Estimated by a model fitted to DFT

{"formula": "cubic AlSb (100) deposited on orthorhombic CsS (101)", "xc": "estimated r2SCAN+rVV10", "work of separation [J/m²]": 0.7}